To the reader: each result here is what a machine-learned model estimates the named functional would give, not a calculation or measurement. Some random noise has been added.

Estimated r2SCAN+rVV10 puts the relaxed separation energy per unit area for a film of Cd(0001) on Al-ended AlB2(0001) (aluminium diboride structure) with F at a dose of 3.7e14 cm^-2 at the interface (remark: this method has passed no lab check, and failed one on pairs that react) at about 0.7 J/m².
Evaluating the relaxed separation work (lower of the values for leaving the impurity on the film or on the substrate) for a film of Ag(111) on ζ-Fe2N-type W2C(111) with 9.2e14 Cr atoms per square centimetre at the interface (remark: this method has passed no lab check, and failed one on pairs that react) with estimated r2SCAN+rVV10 gives 3.0 J/m2.
The short answer is that the estimated HSE06 pair binding energy for Sb on the Si sublattice and Al at an interstitial site on neighbouring sites in SiC (F-43m) (remark: all defects neutral) is about 0.1 eV.
Estimated r2SCAN predicts the segregation energy (final minus initial energy as the dopant leaves the semiconductor interior for the best interface site) for the Sr5Si3/SiGe(001) interface with one Sb atom in place of a host Si atom (remark: an idealized interface) to be about -1.82 eV.
Here the pair stabilization energy (energy saved by combining two neutral defects into a neutral complex) for the Ba_Si substitutional defect paired with an interstitial Ru atom at nearest-neighbour distance in silicon is given by estimated HSE06 as about 2.8 eV.
